Surrogate-model predictions for possibly hypothetical materials (not first-principles results)

Task: estimate the ML-r²SCAN+rVV10 result for Ge35Si25Se40 glass (remark: a learned potential made the glass).
Answer: tensile modulus 41.9 GPa

Q: What does ML-r²SCAN+rVV10 give for 46.4SnO2·19In2O3·25HfO2·9.5ZnO glass (remark: a learned potential made the glass)?
A: The tensile modulus is 122 GPa.

Q: What does ML-r²SCAN+rVV10 give for amorphous Hf52C36Si12 oxide (remark: a learned potential made the glass)?
A: The tensile modulus is 89 GPa.

Q: What does ML-r²SCAN+rVV10 give for 51.2ZrO2·29.8SnO2·11.9La2O3·7.1Nb2O5 glass (remark: a learned potential made the glass)?
A: The tensile modulus is 113 GPa.

Q: What does ML-r²SCAN+rVV10 give for Si69Sb17S14 glass (remark: a learned potential made the glass)?
A: The tensile modulus is 67 GPa.

Q: What does ML-r²SCAN+rVV10 give for 68.4TeO2·31.6Bi2O3 glass (remark: a learned potential made the glass)?
A: The tensile modulus is 41.2 GPa.

Task: estimate the ML-r²SCAN+rVV10 result for Si0.84P0.16O0.395N1.124 glass (remark: a learned potential made the glass).
Answer: tensile modulus 206 GPa

Q: What does ML-r²SCAN+rVV10 give for amorphous Si74C26 at 2.161 g/cm³ (remark: a learned potential made the glass)?
A: The tensile modulus is 115 GPa.